Formula & Symmetry & System & Theory & Remark & Result \\
\hline
Si$_7$N$_3$ & C2/m, #12 & - & ML-r2SCAN & - & predicted energy band gap 0.11 eV \\
Li$_{13}$Zn$_4$P$_7$ & R$\bar{3}$m, #166 & - & ML-r2SCAN & - & shear modulus of elasticity 44.6 GPa \\
LaAu3C3 & C2/m & (001) surface & ML-r2SCAN & - & r2SCAN-calculated hydrogen adsorption energy ΔE_H -0.05 eV \\
ordered K$_{1.5}$Cs$_{1.5}$Bi & P$\bar{3}$m1, #164 & - & ML-r2SCAN+rVV10, quasi-harmonic to first order & - & r²SCAN orientation-averaged coefficient of linear thermal expansion at 300 K 34.0 ppm/K \\
TiZn$_2$ on AlSb(110) & - & - & ML-r2SCAN with HSE06 band edges & this method failed a lab check & Schottky barrier Φ$_n$ 0.87 eV \\
amorphous Hf73B14Ti13 oxide & - & - & ML-r2SCAN with HSE06's shift & a learned potential made the glass; this method failed a lab check & predicted Tauc optical gap 4.34 eV \\
ordered Ti$_{0.5}$Zr$_{0.5}$O$_2$ & Pnc2, #30 & (110) surface plane & ML-r2SCAN & - & ionization potential 7.31 eV \\
VSiF$_6$ & R$\bar{3}$, #148 & interstitial fluorine (F$_{i}$) diffusion, ion charge: -1, path: the easiest & ML-r2SCAN+U on a learned potential's paths & - & activation barrier for hopping 0.26 eV \\
amorphous Sb$_{0.25}$Te$_{0.29}$Se$_{0.46}$ & - & - & an ML model of a learned potential & - & ρ$_{mass}$ 5.38 g/cm^3 \\
amorphous SiO$_2$/HfO$_2$ with a dipole layer of Mo oxide (3.6×10¹⁴ cations/cm²) & - & - & ML-r2SCAN & a learned potential made the glass; this method failed a lab check; the HfO2 is largely crystalline & threshold voltage shift ΔV$_{th}$ -0.245 V \\
Al2MoO6 & P42/mnm & Nb on Mo's site, in the growth that favours it most & ML-r2SCAN with HSE06 band edges & further charges may be stable & ΔH$_f$ (E$_F$ = E$_{VBM}$ + E$_g$/2) 1.59 eV \\
K2Cu2US4 & C2/m & - & ML-HSE06 + spin-orbit coupling & - & hole eff. mass 1.60 m_0 \\
NaAg$_3$HfTe$_4$ & P$\bar{4}$3m, #215 & - & ML-r2SCAN & - & predicted energy band gap 1.99 eV \\
Zr$_7$PdO$_{16}$ & P1, #1 & (01$\bar{1}$) surface plane & ML-r2SCAN & - & surface energy 1.32 J m⁻² \\
AlAs$_{1-x}$P$_x$ (x = 0.6875)/AlAs$_{1-x}$P$_x$ (x = 0.1875) on a (001) GaAs substrate & - & - & ML-HSE06 + spin-orbit coupling & this method failed a lab check & band offset CBM(AlAs$_{0.8125}$P$_{0.1875}$) − CBM(AlAs$_{0.3125}$P$_{0.6875}$) 0.23 eV \\
Ni4PtO6 & R-3c & Ni migration by the vacancy mechanism, charge: 2, path: the easiest & ML-HSE06 on a learned potential's paths & - & activation barrier for hopping 1.06 eV \\